compound  space group  case  theory  remark  result
tetragonal ZrH$_{2}$(112) on an orthorhombic Sr$_{2}$Nb$_{2}$O$_{7}$(010) substrate  -  -  ML-r²SCAN+rVV10  this method failed a lab check  work of separation 1.39 J/m²
Sr2Ir2Ga  C2/c  -  ML-r2SCAN  -  shear modulus 34.2 GPa
In$_{0.625}$Ga$_{0.375}$P/AlAs$_{0.8125}$P$_{0.1875}$ interface, (110) orientation, at the in-plane lattice constant of AlAs  -  -  ML-HSE06 + spin-orbit coupling  this method failed a lab check  hole barrier from the first layer into the second 0.21 eV
a-Si$_{22.1}$Al$_{6.2}$La$_{4.4}$Zn$_{3.6}$O$_{63.7}$  -  -  ML-r2SCAN  a learned potential made the glass  static dielectric constant 7.24
YSb$_{3}$Te$_{6}$  R3m  antimony vacancy defect (VSb)  ML-HSE06  further charges may be stable  transition level above valence band (0/-1) 0.00 eV
Tl$_{2}$Si$_{5}$O$_{11}$(0 0 1)  C2/m  -  ML-r²SCAN+U+rVV10  -  ionization energy 6.05 eV
Na$_{4}$TeO$_{5}$  P$\bar{1}$  -  ML-HSE06  -  estimated band gap 4.07 eV
Tl$_{2}$In$_{4}$Si$_{4}$Te$_{19}$  P$\bar{4}$  temperature: 300  ML-r2SCAN  -  mean lattice thermal conductivity with one isotope of each element at 300 K by the Boltzmann equation in r2SCAN 0.286 W/(m K)
RhGe/3C-SiC(100) interface  -  -  ML-r²SCAN with HSE06 band edges  this method failed a lab check  electron barrier 0.70 eV
BaF$_{2}$  Pbcn  -  ML-r2SCAN  -  static permittivity 8.9
Zr$_{0.8}$Ho$_{0.2}$O$_{1.9}$/GaN gate stack  -  -  ML-r²SCAN with hybrid band edges  a learned potential made the glass; this method failed a lab check; 4f levels left out  electron barrier 1.37 eV
a-Si–Ca–O–N (28.3 at.% Si, 10 at.% Ca, 51.8 at.% O and 9.9 at.% N)  -  -  ML-r²SCAN with HSE06's shift  a learned potential made the glass; this method failed a lab check  estimated Tauc gap 5.85 eV
monolayer WSe2 on TaN(100)  -  -  ML-r²SCAN+rVV10  -  unrelaxed work of separation 1.13 J/m²
Zn0.6875Cd0.3125Se/Al0.875Ga0.125As0.1875Sb0.8125 on Zn0.75Cd0.25Se(001)  -  -  ML-HSE06 + spin-orbit coupling  this method failed a lab check  hole barrier from the first layer into the second -1.44 eV
Tl$_{2}$Ge$_{5}$S$_{6}$  P2$_{1}$/c  -  ML-r2SCAN  -  shear modulus 11.4 GPa
ScB$_{7}$N$_{8}$  Cm  one boron and one scandium atom with their lattice sites swapped, charge: 0  ML-r2SCAN  -  energy to exchange two nearby atoms 1.81 eV
VO$_{2}$  C2/c  -  ML-r²SCAN+U  without LO-TO splitting  top optical phonon 886 cm-1
film of Tl(0001) on Si$_{3}$N$_{4}$(10$\bar{1}$0) (α-silicon nitride type)  -  -  ML-r²SCAN+rVV10  this method failed a lab check  work of separation 1.16 J/m²
HfTi$_{16}$Cd$_{14}$N$_{9}$  P2/m  -  ML-r2SCAN  -  bulk modulus 119 GPa
hexagonal AuSn(0001) on a monoclinic Y$_{2}$Si$_{2}$O$_{7}$(110) substrate  -  -  ML-r²SCAN+rVV10  this method failed a lab check  work of separation 0.65 J/m²
Zr3AuZn2  P4/mmm  (201) surface  ML-r2SCAN  -  surface energy 1.71 J/m2
CdAlAsSe(1 1 0)  Pmn2$_{1}$  -  ML-r2SCAN  -  ionization energy 5.72 eV
La$_{2}$CuInS$_{5}$  Cmc2$_{1}$  at 300 K  ML-r2SCAN  -  isotopically pure lattice thermal conductivity 1.71 W/(m K)
Zr$_{3}$C$_{2}$(1 0 2)  Fddd  -  ML-r2SCAN  -  work function 3.23 eV
NaSrLaH$_{6}$  P3  -  ML-r2SCAN  -  hole mass 1.87 m_e
monolayer SnS on Tl(10-10)  -  -  ML-r²SCAN+rVV10  -  unrelaxed work of separation 0.45 J/m²
YBe4C2N  R3m  (10-17) surface  ML-r2SCAN  -  surface energy 1.43 J/m2
Pm-3m TbMg(100) on I-42m Cu2ZnSiTe4(001)  -  -  ML-r²SCAN+rVV10 with HSE06 band edges  this method failed a lab check; 4f levels left out  electron barrier 0.60 eV
crystalline AlNb on HfSiO$_{4}$, with 2 interfacial O atoms per nm²  -  -  ML-r2SCAN  a learned potential made the glass  unrelaxed work of separation 1.73 J/m²
Ta$_{2}$Se/1L MoTe$_{2}$  -  -  ML-r²SCAN+rVV10 with HSE06 band edges  this method failed a lab check  electron barrier 0.30 eV
LaWC$_{2}$  Pnma  -  ML-r2SCAN  -  plasma frequency 2.95 eV
amorphous Mo35Ti27Si26Ba12 oxide  -  -  ML-r²SCAN+rVV10  a learned potential made the glass  formation energy -2.86 eV/atom